Cr₃Zr in contact with ZrO₂, interfacial oxygen 4.5 nm⁻² by ML-DFT-r2SCAN (remark: a learned potential made the glass) → unrelaxed work of separation 3.57 J m-2
crystalline HfTaC₂ in contact with SiO₂ by ML-DFT-r2SCAN (remark: a learned potential made the glass) → unrelaxed work of separation 1.07 J m-2
crystalline Zr₃TiN₄ in contact with Al₂O₃, interfacial oxygen 2 nm⁻² by ML-DFT-r2SCAN (remark: a learned potential made the glass) → unrelaxed work of separation 3.33 J m-2
crystalline Ir₃V in contact with ZrO₂ by ML-DFT-r2SCAN (remark: a learned potential made the glass) → unrelaxed work of separation 2.75 J m-2
Ir₃Sc in contact with HfSiO₄ by ML-DFT-r2SCAN (remark: a learned potential made the glass) → unrelaxed work of separation 2.07 J m-2
crystalline TcZrC₂ in contact with ZrO₂, interfacial oxygen 2 nm⁻² by ML-DFT-r2SCAN (remark: a learned potential made the glass) → unrelaxed work of separation 3.82 J m-2
crystalline HfW in contact with ZrO₂, interfacial oxygen 2 nm⁻² by ML-DFT-r2SCAN (remark: a learned potential made the glass) → unrelaxed work of separation 4.23 J m-2
Mg in contact with SiO₂ by ML-DFT-r2SCAN (remark: a learned potential made the glass) → unrelaxed work of separation 1.09 J m-2
W3Ca on amorphous ZrO2 by ML-DFT-r2SCAN (remark: a learned potential made the glass) → unrelaxed work of separation 2.85 J m-2
crystalline GaNbC₂ in contact with HfO₂, interfacial oxygen 2 nm⁻² by ML-DFT-r2SCAN (remark: a learned potential made the glass) → unrelaxed work of separation 3.12 J m-2
crystalline TiN in contact with HfO₂ by ML-DFT-r2SCAN (remark: a learned potential made the glass) → unrelaxed work of separation 1.80 J m-2
crystalline MoWC₂ in contact with ZrO₂, interfacial oxygen 7 nm⁻² by ML-DFT-r2SCAN (remark: a learned potential made the glass) → unrelaxed work of separation 2.77 J m-2